Estimates, from a fitted model

# ML-estimated bulk modulus [GPa]
VCeMo | 89
B3Bi7 | 45.9
Li0.92Na0.08YF4 | 80
Ba3Mo0.85Ti0.15NbO8.5 | 72
TlV2C | 159
ordered SnTe0.25Se0.75 (No. 186) | 36.0
Nb2Si | 193
Ti3.5056Mn1.5024Ge2.352Al0.64 | 141
Co6CuGe6 | 164
CeBa4Cl6O21 | 32.0
TiSrF6 | 46.1
NaAs3 | 18.7
FeHo2BO6 | 185
NaEuFe4P4 | 76
W2CoAgO8 | 126
Ca10P6N0.15O24.85 | 93
Be2Ni6Ge3C | 167
CrH2O4 | 21.0
Rh2B2 | 264
La0.63Pr0.37CO3F | 104
ScRhLa | 67
Ru0.68Ir0.32 | 322
Na0.7Li0.3Cl | 27.2
Zn3Sr2P10O30 (No. 13) | 62